Rough figures, taken from calculations and perturbed at random

| compound | space group | case | theory | remark | result |
|---|---|---|---|---|---|
| hexagonal lanthanum sesquioxide | - | interstitial As (As_i) diffusion, charge state -1 | approximate r²SCAN | The lowest form's or the saddle's largest moves, in the smaller cell and then in HSE06, add up to over 0.8 Å, so HSE06's value is less sure | migration barrier (within the (0 0 1) plane) 0.65 eV |
| TaN | P-6m2 | As migration by the vacancy mechanism, WC-type, on N's site, paired with a vacancy of N | approximate r²SCAN | - | migration barrier (within the (0 0 1) plane) 5.34 eV |
| SiC | F-43m | Ta migration by the interstitial mechanism, 3C, charge +4, unpaired electrons: 1 | approximate r²SCAN | - | migration barrier (in all three dimensions) 2.26 eV |
| rutile tin(IV) oxide | - | interstitial Zr (Zr_i) diffusion, charge state +4 | approximate HSE06 | - | migration barrier (along [0 0 1]) 0.85 eV |
| hexagonal boron nitride | - | interstitial He (He_i) diffusion, charge state 0 | approximate r²SCAN | - | migration barrier (within the (0 0 1) plane) 0.61 eV |
| zircon-type hafnium(IV) silicate | - | vacancy-assisted diffusion of substitutional Cl on O sites, charge state +1 | approximate r²SCAN | At the highest saddle the closed shell isn't the lowest electronic state | migration barrier (in all three dimensions) 4.79 eV |
| θ-aluminum(III) oxide | - | interstitial P (P_i) diffusion, charge state -1 | approximate r²SCAN | The lowest form's or the saddle's largest moves, in the smaller cell and then in HSE06, add up to over 0.8 Å, so HSE06's value is less sure | migration barrier (along [0 1 0]) 0.96 eV |
| orthorhombic yttrium(III) fluoride | - | interstitial Pt (Pt_i) diffusion, charge state +2 | approximate r²SCAN | - | migration barrier (along [0 1 0]) 1.58 eV |
| GaAs (gallium monoarsenide) | - | interstitial Cu (Cu_i) diffusion, charge state +1 | approximate r²SCAN | - | migration barrier (in all three dimensions) 0.35 eV |
| CdTe (cadmium(II) telluride) | - | interstitial N (N_i) diffusion, charge state 0, unpaired electrons: 1 | approximate r²SCAN | The search reached its limit of time before it had tried every likely hop, so a lower path is likelier than usual | migration barrier (in all three dimensions) 1.01 eV |
| ZnSe | F-43m | Cu migration by the interstitial mechanism, zinc-blende, charge +1 | approximate HSE06 | - | migration barrier (in all three dimensions) 0.01 eV |
| rhombohedral lanthanum aluminium oxide | - | interstitial P (P_i) diffusion, charge state -1 | approximate HSE06 | r2SCAN's barrier changed by -0.32 eV from the smaller supercell to the larger, so it may not be converged in the cell's size | migration barrier (in all three dimensions) 1.25 eV |